# Output of a DFT surrogate for real and hypothetical materials

ML-DD-RSH-CAM run on orthorhombic inverse perovskite Sr3SiO, oxygen-on-silicon antisite defect (remark: further charges may be stable) finished: (+1/0) defect level above the top of the valence band = 0.33 eV